It is well established that the ML-estimated a-axis lattice constant of Mn0.6Co0.4FeGe [#194] is 0.431 nm.
> what's the room-temperature ML-estimated a-axis lattice constant of Ba0.8Pb0.2MnO3 (R-3c)?
7.07 Å